Estimated by a model fitted to DFT

Task: estimate the ML-HSE result for the chlorine–chromium complex (Cl_i–Cr_i) in GaAs (gallium arsenide).
Answer: association energy ((Cl_i-Cr_i)⁻¹ from Cl_i⁻¹ + Cr_i⁰, positive = bound) 0.65 eV

Q: What does estimated HSE give for the aluminum–copper complex (Al_Si–Cu_i) in beta-silicon carbide?
A: The association energy (neutral pair from neutral constituents, positive = bound) is 2.85 eV.

Q: What does estimated HSE give for Be on Al's site next to W on Al's site in alpha-Al2O3 in R-3c?
A: The association energy ((Be_Al-W_Al)⁺¹ from Be_Al⁻¹ + W_Al⁺², positive = bound) is 1.18 eV.

Task: estimate the estimated HSE result for F on Si's site next to Pd on Si's site in diamond cubic Si in Fd-3m.
Answer: association energy (n-type limit, E_F = E_c, positive = bound) 2.06 eV

Task: estimate the ML-predicted HSE result for Al on Si's site next to Sr on Si's site in α-quartz SiO2 in P3221.
Answer: association energy (n-type limit, E_F = E_c, positive = bound) -1.81 eV

Task: estimate the surrogate HSE result for the lanthanum–sulfur complex (La_Zr–S_O) in monoclinic zirconia in P2_1/c.
Answer: association energy (Fermi level at the host's own trapped hole's level, positive = bound) 1 eV

Q: What does ML-estimated HSE give for the beryllium–sodium complex (Be_Ga–Na_Ga) in beta-gallium oxide in C2/m?
A: The association energy ((Be_Ga-Na_Ga)⁺¹ from Be_Ga⁰ + Na_Ga⁺¹, positive = bound) is 1.24 eV.

Task: estimate the ML-HSE result for the carbon–rhenium complex (C_O–Re_Ti) in rutile titanium dioxide.
Answer: association energy ((C_O-Re_Ti)⁺³ from C_O⁺² + Re_Ti⁺¹, positive = bound) 0.99 eV